Surrogate-model predictions

Crystal & System & Method & Binding energy for E_F pinned at the host's own trapped hole's level [eV] \\
\hline
monoclinic ZrO2 & complex of a missing O atom and a Li interstitial & ML-predicted HSE06 & -0.11 \\